Surrogate-model predictions

Compound  Method  Remark  Work of separation [J/m²]
P4/mbm Hf3Ge2(100) on Fm-3m KH(110)  ML-predicted r2SCAN+rVV10  this method failed a lab check: work of separation  1.02
GaSb(110) (F-43m) on top of Mg3NF3(100) (Pm-3m)  ML-predicted r2SCAN+rVV10  -  0.39
PdCu3(100) (Pm-3m) on top of YNbO4(010) (C2/c)  ML-predicted r2SCAN+rVV10  this method failed a lab check: work of separation  1.01
W(110) (Im-3m) on top of SrNbO3(100) (Pnma)  ML-predicted r2SCAN+rVV10  -  2.74
Fm-3m K2Pt(110) on Pca21 ZrO2(100)  ML-predicted r2SCAN+rVV10  -  0.97
TaTe2(20-1) (C2/m) on top of Ag(110) (Fm-3m)  ML-predicted r2SCAN+rVV10  -  1
ZrSiS(001) (P4/nmm) on top of LaMg(100) (Pm-3m)  ML-predicted r2SCAN+rVV10  -  1.67
LiPb(10-11) (R-3m) on top of ThO2(111) (Fm-3m)  ML-predicted r2SCAN+rVV10  this method failed a lab check: work of separation  0.96
film of Ni(111) on AlF3(10−10) (rhombohedral trifluoride structure)  ML-predicted r2SCAN+rVV10  this method failed a lab check: a work of adhesion's change between two substrates  0.75
film of Ir(111) on KTaO3(110) (cubic perovskite structure)  ML-predicted r2SCAN+rVV10  this method failed a lab check: a work of adhesion's change between two substrates  1.03
VB2(10-11) (P6/mmm) on top of BaCu2Se2(001) (Pnma)  ML-predicted r2SCAN+rVV10  this method failed a lab check: work of separation  1.78
PtTe2(0001) (P-3m1) on top of BaGeF6(11-20) (R-3m)  ML-predicted r2SCAN+rVV10  this method failed a lab check: work of separation  0.21